Machine-learning estimates, not calculations

surrogate r2SCAN+rVV10 predicts that a film of Ce(001) on Al-terminated Ti2AlC(0001) (remark: this method has passed no lab check, and failed one on pairs that react) has a work of separation of 2.43 J/m².
surrogate r2SCAN+rVV10 gives cubic Sr3SnO(100) deposited on C40 NbGe2(10-10) a work of separation of 1.84 J/m².